Surrogate-model predictions

## niobium pentoxide (001) covered by monoclinic bismuth vanadate (110)
surrogate r2SCAN+rVV10 results
interfacial work of separation: 0.93 J/m²

## bismuth oxytelluride (101) covered by niobium carbide (100)
surrogate r2SCAN+rVV10 results
remark: this method failed a lab check: work of separation
interfacial work of separation: 0.76 J/m²

## cerium(001)/C49-structured titanium disilicide (010) interface
surrogate r2SCAN+rVV10 results
remark: this method has passed no lab check, and failed one on pairs that react
interfacial work of separation: 2.74 J/m²

## diyttrium carbide (0001) covered by PrMg2(111)
surrogate r2SCAN+rVV10 results
interfacial work of separation: 1.75 J/m²

## yttrium dihydride (111) covered by TmIn3(100)
surrogate r2SCAN+rVV10 results
interfacial work of separation: 1.61 J/m²

## I4/mcm CoSn2(100) on Fm-3m Rb2Se(111)
surrogate r2SCAN+rVV10 results
remark: this method failed a lab check: work of separation
interfacial work of separation: 0.47 J/m²

## Ti3AlC(100) covered by dihafnium silicide (001)
surrogate r2SCAN+rVV10 results
interfacial work of separation: 4.33 J/m²

## Ti2AlN(0001) covered by ZrNi3(10-10)
surrogate r2SCAN+rVV10 results
interfacial work of separation: 5.16 J/m²

## RuIn3(101) covered by hafnium tritelluride (001)
surrogate r2SCAN+rVV10 results
remark: this method failed a lab check: work of separation
interfacial work of separation: 1.08 J/m²

## Ti3AlC(111) covered by V3Sb(111)
surrogate r2SCAN+rVV10 results
interfacial work of separation: 4.25 J/m²

## strontium carbonate (101) covered by Ni3Sn4(100)
surrogate r2SCAN+rVV10 results
remark: this method failed a lab check: work of separation
interfacial work of separation: 0.73 J/m²

## Bi2Te2Se(0001) covered by TiIr3(110)
surrogate r2SCAN+rVV10 results
remark: this method failed a lab check: work of separation
interfacial work of separation: 2.07 J/m²